Estimates from a network trained on simulations for real and hypothetical materials (not calculations)

[ML-hybrid DFT (HSE06)] glassy 75SiO2·20.6Al2O3·4.4Sc2O3 (remark: a learned potential made the glass): estimated gap with tail states = 5.71 eV
[ML-r2SCAN+rVV10] Ba2SiTe2S2 [P21/m] (remark: without LO-TO splitting): highest zone-center phonon frequency = 503 cm⁻¹